Machine-learning estimates, not calculations

{"formula": "TbHg (100) [Pm-3m] deposited on TaC (100) [Fm-3m]", "xc": "ML-estimated r2SCAN+rVV10", "work per unit area to separate the interface into two free surfaces [J/m2]": 2.53}
{"formula": "ScNi2 (111) [Fd-3m] deposited on Nb2O5 (100) [C2/c]", "xc": "ML-estimated r2SCAN+rVV10", "remark": "this method failed a lab check: work of separation", "work per unit area to separate the interface into two free surfaces [J/m2]": 2.35}
{"formula": "I41/amd TiO2(112) on I41/a CaMoO4(001)", "xc": "ML-estimated r2SCAN+rVV10", "work per unit area to separate the interface into two free surfaces [J/m2]": 1.61}
{"formula": "K (110)/aluminium diboride-type YB2 (10−11) stack", "xc": "ML-estimated r2SCAN+rVV10", "remark": "this method has passed no lab check, and failed one on pairs that react", "reversible work per unit area to separate the interface into two free surfaces [J/m2]": 0.77}
{"formula": "Lu2O3 (100) [Ia-3] deposited on Si2CN4 (100) [Aea2]", "xc": "ML-estimated r2SCAN+rVV10", "work per unit area to separate the interface into two free surfaces [J/m2]": 1.82}
{"formula": "La (0001) [P63/mmc] deposited on V (110) [Im-3m]", "xc": "ML-estimated r2SCAN+rVV10", "work per unit area to separate the interface into two free surfaces [J/m2]": 2.92}
{"formula": "CoGe2 (110) [Cmce] deposited on TlAsS2 (001) [P21/c]", "xc": "ML-estimated r2SCAN+rVV10", "remark": "this method failed a lab check: work of separation", "work per unit area to separate the interface into two free surfaces [J/m2]": 1.36}
{"formula": "KTbS2 (0001) [R-3m] deposited on InS (010) [Pnnm]", "xc": "ML-estimated r2SCAN+rVV10", "work per unit area to separate the interface into two free surfaces [J/m2]": 0.34}
{"formula": "Cu2GeSe3 (010) [Cc] deposited on SiGe (110) [F-43m]", "xc": "ML-estimated r2SCAN+rVV10", "work per unit area to separate the interface into two free surfaces [J/m2]": 1.99}
{"formula": "LaSb (100) [Fm-3m] deposited on RbIO3 (11-20) [R3m]", "xc": "ML-estimated r2SCAN+rVV10", "remark": "this method failed a lab check: work of separation", "work per unit area to separate the interface into two free surfaces [J/m2]": 0.81}
{"formula": "Fd-3m SrPd2(110) on Fd-3m La2Zr2O7(110)", "xc": "ML-estimated r2SCAN+rVV10", "remark": "this method failed a lab check: work of separation", "work per unit area to separate the interface into two free surfaces [J/m2]": 1.12}
{"formula": "HoTl (100) [Pm-3m] deposited on Hf5Te4 (100) [I4/m]", "xc": "ML-estimated r2SCAN+rVV10", "work per unit area to separate the interface into two free surfaces [J/m2]": 1.6}
{"formula": "Pm-3m YZn(100) on P63/mmc Cr2AlC(0001)", "xc": "ML-estimated r2SCAN+rVV10", "work per unit area to separate the interface into two free surfaces [J/m2]": 3.8}
{"formula": "Os(0001) on SiC(10−10) (4H structure)", "xc": "ML-estimated r2SCAN+rVV10", "remark": "this method failed its lab check", "reversible work per unit area to separate the interface into two free surfaces [J/m2]": 3.39}
{"formula": "R-3m PtCoO2(0001) on Pnma Ni2Si(001)", "xc": "ML-estimated r2SCAN+rVV10", "work per unit area to separate the interface into two free surfaces [J/m2]": 5.74}
{"formula": "AuSn (10-11) [P63/mmc] deposited on LuPd (100) [Pm-3m]", "xc": "ML-estimated r2SCAN+rVV10", "work per unit area to separate the interface into two free surfaces [J/m2]": 3.07}